Machine-learning estimates, not calculations

polar orthorhombic HfO2 (Pca2_1, no. 29), lithium dopant on a hafnium site next to a tantalum dopant on a hafnium site (Li(Hf)–Ta(Hf)) / ML-estimated HSE06 (remark: shallow levels aren't counted) / transition level above valence band (-7/-8) 5.91 eV
β-Si3N4, lithium dopant on a silicon site next to an yttrium dopant on a silicon site (Li(Si)–Y(Si)) / ML-HSE06 (remark: shallow levels aren't counted) / transition level above valence band (0/-1) 1.04 eV
β-Ga2O3 (C2/m), W on Ga's site next to interstitial H / surrogate HSE06 (remark: shallow levels aren't counted) / transition level above valence band (+4/+3) 1.51 eV
hexagonal BN, bromine dopant on a nitrogen site next to an oxygen dopant on a nitrogen site (Br(N)–O(N)) / surrogate HSE06 (remark: shallow levels aren't counted) / transition level above valence band (+3/+1) 2.22 eV
zinc-blende ZnSe (F-43m), Br on Se's site next to Zr on Zn's site / ML-estimated HSE06 (remark: shallow levels aren't counted) / transition level above valence band (+2/+1) 1.3 eV
wurtzite ZnO, sulfur dopant on an oxygen site next to an iron interstitial (S(O)–Fe(i)) / ML-HSE06 (remark: shallow levels aren't counted) / transition level above valence band (+2/+1) 1.36 eV
cubic Sc2O3 (Ia-3), N on O's site next to interstitial vanadium (V, which isn't a vacancy) / surrogate HSE06 (remark: shallow levels aren't counted) / transition level above valence band (-1/-2) 5.53 eV
ordered Hf0.5Zr0.5O2 (Pc, no. 7), boron dopant on a zirconium site next to a beryllium dopant on a zirconium site (B(Zr)–Be(Zr)), ordered arrangement of the alloy atoms / ML-HSE06 (remark: shallow levels aren't counted) / transition level above valence band (+2/+1) 0.7 eV
alpha-Al2O3, tungsten dopant on an aluminum site next to a chromium interstitial (W(Al)–Cr(i)) / ML-HSE06 (remark: shallow levels aren't counted) / transition level above valence band (-1/-2) 7.24 eV
4H-SiC (P6_3mc, no. 186), oxygen dopant on a silicon site next to a sulfur dopant on a carbon site (O(Si)–S(C)) / ML-predicted HSE06 (remark: shallow levels aren't counted) / transition level above valence band (0/-1) 2.76 eV
ceria (CeO2) (Fm-3m), Mg on Ce's site next to Sc on Ce's site / ML-predicted HSE06 (remark: shallow levels aren't counted) / transition level above valence band (+1/0) 0.89 eV
hexagonal GaN, indium dopant on a gallium site next to a potassium dopant on a gallium site (In(Ga)–K(Ga)) / ML-estimated HSE06 (remark: shallow levels aren't counted) / transition level above valence band (0/-1) 1.13 eV
wurtzite AlN (P63mc), Ga on N's site next to Ti on Al's site / surrogate HSE06 (remark: shallow levels aren't counted) / transition level above valence band (0/-1) 3.63 eV
cubic Y2O3 (Ia-3), I on O's site next to Zn on Y's site / ML-predicted HSE06 (remark: shallow levels aren't counted) / transition level above valence band (+2/+1) 1.09 eV
hexagonal La2O3 (P-3m1, no. 164), phosphorus dopant on a lanthanum site next to a tungsten dopant on a lanthanum site (P(La)–W(La)) / surrogate HSE06 (remark: shallow levels aren't counted) / transition level above valence band (-1/-2) 4.34 eV
sinoite (Si2N2O), gallium dopant on a silicon site next to a gallium dopant on a silicon site (Ga(Si)–Ga(Si)) / estimated HSE06 (remark: shallow levels aren't counted) / transition level above valence band (-1/-2) 1.97 eV
α-quartz SiO2, rhenium dopant on a silicon site next to a sodium interstitial (Re(Si)–Na(i)) / surrogate HSE06 (remark: shallow levels aren't counted) / transition level above valence band (+2/+1) 3.06 eV
zircon-type ZrSiO4, iron dopant on a zirconium site next to a sodium interstitial (Fe(Zr)–Na(i)) / surrogate HSE06 (remark: shallow levels aren't counted) / transition level above valence band (0/-1) 3.79 eV
MgO (Fm-3m, no. 225), niobium dopant on a magnesium site next to an oxygen vacancy (Nb(Mg)–V(O)) / surrogate HSE06 (remark: shallow levels aren't counted) / transition level above valence band (0/-1) 6.27 eV
bixbyite In2O3 (Ia-3), N on O's site next to S on O's site / ML-predicted HSE06 (remark: shallow levels aren't counted) / transition level above valence band (+3/+1) 1.49 eV
wurtzite BeO (P6_3mc, no. 186), sulfur dopant on an oxygen site next to a chlorine interstitial (S(O)–Cl(i)) / ML-HSE06 (remark: shallow levels aren't counted) / transition level above valence band (+3/+2) 0.44 eV
CuAu-I ordered In0.5Ga0.5As (P-4m2, no. 115), barium dopant on a gallium site next to an yttrium dopant on a gallium site (Ba(Ga)–Y(Ga)), ordered arrangement of the alloy atoms / ML-estimated HSE06 (remark: shallow levels aren't counted) / transition level above valence band (+1/0) 0.25 eV
rutile SnO2 (P42/mnm), As on O's site next to a vacancy of O / estimated HSE06 (remark: shallow levels aren't counted) / transition level above valence band (+7/+5) 0.34 eV
diamond (C), antimony on a lattice site next to a chromium interstitial (Sb(C)–Cr(i)) / ML-predicted HSE06 (remark: shallow levels aren't counted) / transition level above valence band (+3/+2) 0.84 eV